Estimated by a model fitted to DFT

We ran ML-HSE06 on one N atom in place of a host O atom and As at a site normally held by O side by side in alpha-Al2O3 (R-3c) (remark: shallow levels aren't counted) and found that its +2/+1 transition level relative to the CBM (downward) is 5.78 eV. We ran estimated HSE06 on the nearest-neighbour configuration of one Nb atom in place of a host Ge atom and the C_i defect in rutile GeO2 (remark: shallow levels aren't counted) and found that its charge transition level (0/-1) below the conduction band minimum is 0.06 eV. When substitutional F on the N sublattice paired with interstitial K in wurtzite GaN is calculated with surrogate HSE06 (remark: shallow levels aren't counted), the +3/+1 transition level relative to the CBM (downward) is 1.21 eV. When one Cd atom in place of a host Sn atom in the first coordination shell of a single Ga atom replacing Sn in tetragonal rutile SnO2 is calculated with estimated HSE06 (remark: shallow levels aren't counted), the transition level below conduction band (-2/-3) is 0.88 eV.